Values estimated by a neural network.

When orthorhombic GaZn5Pt6 [Immm, no. 71] is calculated with ML-r²SCAN, the elastic tensor component C33 is 272 GPa.
When Si12H18Cu4I4N4 [P-1] is calculated with ML-r2SCAN+rVV10, the elastic tensor component C33 is 29 GPa.
When SiRh5In4 [P4/mmm] is calculated with ML-r²SCAN, the elastic tensor component C33 is 226 GPa.
When orthorhombic Ga4RuTh [Cmcm, no. 63] is calculated with ML-r²SCAN, the elastic tensor component C33 is 164 GPa.
We ran ML-r²SCAN on tetragonal ZnCo2F6 [I4/mmm, no. 139] and found that its elastic tensor component C33 is 188 GPa.
We ran ML-r²SCAN on tetragonal ordered Hf0.5Zr0.5 [P4/mmm, no. 123] and found that its elastic tensor component C33 is 134 GPa.
We ran ML-r²SCAN on tetragonal Cu3La2Ba [P4/mmm, no. 123] and found that its elastic tensor component C33 is 65 GPa.
When tetragonal Ru5VNb4 [P4/mmm, no. 123] is calculated with ML-r²SCAN, the elastic tensor component C33 is 342 GPa.